Surrogate-model predictions

R-3m B(01-12) on Fd-3m C(100); surrogate r2SCAN+rVV10; work of separation W_sep 5.38 J m⁻²
HfN(100) [Fm-3m]/Ni₂In₃(0001) [P-3m1] junction; surrogate r2SCAN+rVV10; work of separation W_sep 1.76 J m⁻²
KErS₂(0001) [R-3m]/SrCN₂(11-20) [R-3m] junction; surrogate r2SCAN+rVV10; work of separation W_sep 0.32 J m⁻²
YPt₂(110) [Fd-3m]/HfMo₂(100) [Fd-3m] junction; surrogate r2SCAN+rVV10; work of separation W_sep 4.35 J m⁻²